Compound, Symmetry, System, Theory, Remark, Result
Li3Nb2Cu3Te8, C222, -, ML-HSE06 hybrid DFT, -, ε_inf 6.57
Cs₄YDy₂BiSeS₇, Cm, (111̄)-oriented surface, ML-r2SCAN meta-GGA, -, E_surf 0.38 J/m2
Ti9PbO20, C2/m, -, ML-r2SCAN meta-GGA, -, ε_inf 6.52
Na3MnRh3S8, R-3m, "Mn migration by the interstitial mechanism, charge: 1, path: the easiest", ML-r2SCAN on a learned potential's paths, -, migration energy ΔE_m 1.08 eV
C₄H₅KO₂, C2/c, -, ML-r2SCAN+rVV10, without LO-TO splitting, highest-frequency Γ mode without LO–TO splitting 3166 cm-1
TiReGe, P-62m, -, ML-r2SCAN meta-GGA, -, ΔH_f -0.54 eV atom⁻¹
NiIr₂Te₄, Fd3̄m, -, ML-r2SCAN meta-GGA, -, bulk elastic modulus 95 GPa
GaSb₀.₇₅As₀.₂₅–In₀.₈₁₂₅Al₀.₁₈₇₅As₀.₅P₀.₅ heterointerface on InAs(001), -, -, ML-HSE06 + spin-orbit coupling, this method failed a lab check, valence-band edge of the first layer above that of the second layer 0.68 eV
"SiO₂/HfO₂ (amorphous, oxide dipole layer with Be/Mo = 75/25)", -, -, ML-r2SCAN meta-GGA, a learned potential made the glass; this method failed a lab check; the HfO2 is largely crystalline, Vth change 0.077 V
C₁₀H₁₅Br₂Cl₃O, P2₁, -, ML-r2SCAN+rVV10, -, CBM effective mass 6.4 m_e
P4/nmm PbClF(001) on Pnma Sb2S3(100), -, -, ML-r2SCAN+rVV10 with HSE06 band edges, -, valence-band edge of the film above that of the substrate -2.08 eV
crystalline Al₃Tc deposited on HfSiO₄, -, -, ML-r2SCAN meta-GGA, a learned potential made the glass; this method failed a lab check, effective metal work function 4.04 eV